Estimated by a model fitted to DFT

osmium (0001) [P63/mmc]/hafnium oxide (101) [P42/nmc] interface; ML-predicted r2SCAN+rVV10 (remark: this method failed a lab check: work of separation); work of interfacial separation 1.63 J/m²